Estimates, from a fitted model

For each compound: ML-estimated Debye θ [K]; ML-estimated thermal conductivity κ [W/(m K)]; ML-estimated Young's modulus [gigapascals]; ML-estimated shear modulus [GPa]
Cu3GeRh2 334 24 170 62
CeAlSi0.33Ge0.67 370 2.3 128 53
SrK2GeSe4 192 1.0 30.5 12.5
TaFe1.03Co0.2Te3 179 1.5 52 20.5
Y7Ni12Ge3C2 346 4.3 149 55
Cu12Co4S13 313 2.6 82 31.5
ZrSi0.0474As1.5326Se0.39 350 4.2 152 61
ScSb4 219 13 71 26.7
Sb2CdSn 197 3.4 48.3 18.5
TaSiNi (Pnma, orthorhombic) 414 11 293 112
Zn0.92Fe0.08O0.963 419 12 119 44.4
Ga2AsIr3 257 10 190 72
Hf3GeC2 445 28 304 125
DyAsRu 300 9 169 65
CaFe3N3O13 414 2.8 75 29.3
Ag2Sb7F3 161 5.1 33.4 12.7